Machine-learning estimates, not calculations

ThTe(110) on Mo₂B(001)
functional: ML-r²SCAN+rVV10
work of separation: 2.88 J/m²

Imm2 Cu2SnTe3(121) on Pm-3m CuAu3(111)
functional: ML-r²SCAN+rVV10
work of separation: 1.23 J/m²

PtSi(101) on MoC(101̄1)
functional: ML-r²SCAN+rVV10
work of separation: 3.16 J/m²

I4/mmm Dy2O2Te(101) on Pnma ThSe2(001)
functional: ML-r²SCAN+rVV10
work of separation: 0.96 J/m²